Source of all values: a machine-learned model estimating the named method's output, not calculations or measurements. Some random noise has been added.

Property: binding energy (energy cost of separating the pair) for neutral defects; system: the Cu(i)–Mo(i) pair in cadmium(II) telluride (CdTe); ML-estimated HSE06 value: 0.7 eV.
Method: ML-estimated r²SCAN; property: segregation energy (minimum dopant energy over interface sites minus its energy within the semiconductor); structure: an interstitial Co atom located at the Ge(111)/TaGe₂ boundary (remark: an idealized interface); value: -2.5 eV.
For the trapping energy (energy released when the neutral cluster binds one more neutral interstitial) of Ge containing an extra Zr atom between lattice sites attached to the AlV cluster, ML-estimated HSE06 yields about 2.60 eV.
Question: For a pair made of Ru on the Cu site and B on the Cu site in cuprite (red copper oxide), what is the Eb (neutral defects, positive if bound) in ML-estimated HSE06? Answer: 2.3 eV.
We report the ML-estimated HSE06 pair binding energy for neutral defects (energy cost of separating the pair) for interstitial manganese adjacent to interstitial manganese (Mnᵢ–Mnᵢ) in diamond cubic Si as 1.2 eV.
The ML-estimated r²SCAN prediction for the relaxed interfacial work of separation of Sb(0001) deposited over F at a dose of 6.9e14 cm^-2 on Re-ended ReB₂(0001) (remark: not checked against measurements) is 0.74 J m-2.
Evaluating the interfacial work of separation for the interface between Bi(0001) and Al-ended V₂AlC(0001) containing 8.7 atoms of Cl per square nanometre (remark: this method has passed no lab check, and failed one on pairs that react) with ML-estimated r2SCAN+rVV10 gives about 0.41 J m-2.
Applied to the complex formed by interstitial Cl and interstitial Pd in calcium difluoride (Fm-3m, no. 225), ML-estimated HSE06 gives the complex binding energy (neutral defects, positive if bound) as 6.3 eV.
